{"compound": "intermetallic Nb3ZnTc2Mo3(0 0 1) surface", "space_group": "Cmcm, no. 63", "method": "ML-r2SCAN+rVV10", "electron work function [eV]": 4.60}
{"compound": "cobalt chromium phosphide Co3CrP8", "space_group": "Cm, no. 8", "method": "ML-r2SCAN meta-GGA", "enthalpy of formation [eV/atom]": -0.42}
{"compound": "BO0.91N0.39 gate dielectric on 4H-SiC", "method": "ML-r2SCAN with hybrid band edges", "remark": "a learned potential made the glass; this method failed a lab check", "conduction band offset (B1O0.91N0.39 minus 4H-SiC) [eV]": 3.44}
{"compound": "KNaMgCl4", "space_group": "Pnma", "method": "ML-r2SCAN, quasi-harmonic to first order", "α_V/3 at 300 K (r2SCAN) [ppm/K]": 33.7}